Machine-learning estimates, not calculations

{"compound": "cubic Mo3Al2C (100)/cubic Ta3Al2C (100)", "method": "estimated r2SCAN+rVV10", "work of separation [J/m²]": 5.22}
{"compound": "rhombohedral barium hexafluorogermanate (01-12)/cubic cesium hexachlorostannate (100)", "method": "estimated r2SCAN+rVV10", "work of separation [J/m²]": 0.24}
{"compound": "trigonal dititanium oxide (10-10)/cubic LaMg (111)", "method": "estimated r2SCAN+rVV10", "work of separation [J/m²]": 2.85}
{"compound": "hexagonal NdGa2 (10-11)/tetragonal barium triselenide (100)", "method": "estimated r2SCAN+rVV10", "remark": "this method failed a lab check: work of separation", "work of separation [J/m²]": 2.01}
{"compound": "orthorhombic nickel monosilicide (111)/tetragonal TiGa3 (101)", "method": "estimated r2SCAN+rVV10", "work of separation [J/m²]": 3.09}
{"compound": "tetragonal Ca2ZnN2 (001)/rhombohedral thallium bismuth sulfide (01-12)", "method": "estimated r2SCAN+rVV10", "work of separation [J/m²]": 0.51}
{"compound": "calcium (111) on top of dinickel silicide (210)", "method": "estimated r2SCAN+rVV10", "remark": "this method has passed no lab check, and failed one on pairs that react", "work of separation [J/m²]": 2.41}
{"compound": "magnesium (0001) on top of tungsten trioxide (−101)", "method": "estimated r2SCAN+rVV10", "remark": "this method failed a lab check: a work of adhesion's change between two substrates", "work of separation [J/m²]": 1.66}
{"compound": "tetragonal copper(I) sulfide (100)/orthorhombic molybdenum trioxide (100)", "method": "estimated r2SCAN+rVV10", "work of separation [J/m²]": 0.48}
{"compound": "hexagonal zirconium (10-11)/tetragonal ditantalum boride (001)", "method": "estimated r2SCAN+rVV10", "work of separation [J/m²]": 4.33}
{"compound": "I4/mcm Mo5Ge3(110) on P2/c ZnWO4(010)", "method": "estimated r2SCAN+rVV10", "remark": "this method failed a lab check: work of separation", "work of separation [J/m²]": 1.24}
{"compound": "zinc (0001) on top of molybdenum monoboride (110)", "method": "estimated r2SCAN+rVV10", "remark": "this method has passed no lab check, and failed one on pairs that react", "work of separation [J/m²]": 2.46}
{"compound": "orthorhombic Hf3AlN (001)/cubic copper disulfide (110)", "method": "estimated r2SCAN+rVV10", "work of separation [J/m²]": 4.35}
{"compound": "cubic lithium (110)/cubic neodymium hexaboride (111)", "method": "estimated r2SCAN+rVV10", "work of separation [J/m²]": 1.48}
{"compound": "tetragonal Sr4As2O (001)/rhombohedral bismuth selenide (0001)", "method": "estimated r2SCAN+rVV10", "work of separation [J/m²]": 0.57}
{"compound": "cubic iron rhodium (100)/trigonal CaCd2Sb2 (10-11)", "method": "estimated r2SCAN+rVV10", "remark": "this method failed a lab check: work of separation", "work of separation [J/m²]": 1.79}
{"compound": "rhombohedral lanthanum aluminate (01-12)/orthorhombic Ca3Ti2O7 (100)", "method": "estimated r2SCAN+rVV10", "work of separation [J/m²]": 1.24}
{"compound": "Fm-3m TbAs(100) on Fm-3m SrTe(100)", "method": "estimated r2SCAN+rVV10", "remark": "this method failed a lab check: work of separation", "work of separation [J/m²]": 0.6}
{"compound": "rhombohedral nickel(II) sulfide (10-11)/titanium disilicide (111) (Fddd)", "method": "estimated r2SCAN+rVV10", "work of separation [J/m²]": 2.04}
{"compound": "hexagonal yttrium fluorosulfide (10-10)/tetragonal lanthanum oxybromide (001)", "method": "estimated r2SCAN+rVV10", "work of separation [J/m²]": 0.27}
{"compound": "Pa-3 CuS2(100) on Fm-3m CsH(100)", "method": "estimated r2SCAN+rVV10", "remark": "this method failed a lab check: work of separation", "work of separation [J/m²]": 0.4}
{"compound": "tetragonal Ti5Se4 (110)/trigonal titanium disulfide (0001)", "method": "estimated r2SCAN+rVV10", "remark": "this method failed a lab check: work of separation", "work of separation [J/m²]": 0.94}
{"compound": "P6/mmm TaB2(10-11) on P212121 BaGeO3(001)", "method": "estimated r2SCAN+rVV10", "remark": "this method failed a lab check: work of separation", "work of separation [J/m²]": 0.8}
{"compound": "P-3m1 BaMg2P2(0001) on R-3c Ga2O3(0001)", "method": "estimated r2SCAN+rVV10", "work of separation [J/m²]": 1.88}
{"compound": "monoclinic Cu2SiS3 (010)/trigonal SrZn2As2 (0001)", "method": "estimated r2SCAN+rVV10", "work of separation [J/m²]": 0.63}
{"compound": "magnesium (0001) on top of niobium pentoxide (111)", "method": "estimated r2SCAN+rVV10", "remark": "this method failed a lab check: a work of adhesion's change between two substrates", "work of separation [J/m²]": 1.47}
{"compound": "Cu3Au(111) on Ni2B(112) (CuAl2 structure)", "method": "estimated r2SCAN+rVV10", "remark": "this method has passed no lab check, and failed one on pairs that react", "work of separation [J/m²]": 3.46}
{"compound": "hexagonal lithium peroxide (10-12)/tetragonal InGaSb2 (100) [zincblende (110)]", "method": "estimated r2SCAN+rVV10", "work of separation [J/m²]": 1.38}
{"compound": "orthorhombic molybdenum digermanide (101)/cubic cadmium sulfide (110)", "method": "estimated r2SCAN+rVV10", "remark": "this method failed a lab check: work of separation", "work of separation [J/m²]": 1.22}
{"compound": "orthorhombic Nb5B6 (010)/cubic hafnium dodecaboride (100)", "method": "estimated r2SCAN+rVV10", "work of separation [J/m²]": 4.88}
{"compound": "cubic LuPd (110)/tetragonal Ti5Si4 (101)", "method": "estimated r2SCAN+rVV10", "work of separation [J/m²]": 2.93}
{"compound": "thallium (0001) on top of sodium tantalate (001)", "method": "estimated r2SCAN+rVV10", "remark": "this method failed a lab check: a work of adhesion's change between two substrates", "work of separation [J/m²]": 0.44}